Properties predicted by machine learning for possibly hypothetical materials (not simulated directly)

amorphous germanium-tellurium-selenium-sulfur (48 at.% Ge, 34 at.% Te, 10 at.% Se and 8 at.% S) | ML-DFT-r2SCAN (remark: a learned potential made the glass) | static dielectric constant ε_0 27.4
a-Ta-Zr-Nb-O (cation ratio Ta:Zr:Nb = 75:15:10) | ML-DFT-r2SCAN (remark: a learned potential made the glass) | static dielectric constant ε_0 19.9
amorphous Al65Cr35 oxide | ML-DFT-r2SCAN (remark: a learned potential made the glass) | static dielectric constant ε_0 10.8
amorphous Ge31Sb11Si58 | ML-DFT-r2SCAN (remark: a learned potential made the glass) | static dielectric constant ε_0 18.0
a-(Y₀.₉₂Al₀.₀₈)₂O₃ | ML-DFT-r2SCAN (remark: a learned potential made the glass) | static dielectric constant ε_0 17.7
amorphous Zn63Se17Al14Ga6 oxide | ML-DFT-r2SCAN (remark: a learned potential made the glass) | static dielectric constant ε_0 11.5
amorphous La61Ni39 oxide | ML-DFT-r2SCAN (remark: a learned potential made the glass) | static dielectric constant ε_0 22.1
amorphous Al7Sb4Te89 | ML-DFT-r2SCAN (remark: a learned potential made the glass) | static dielectric constant ε_0 35.0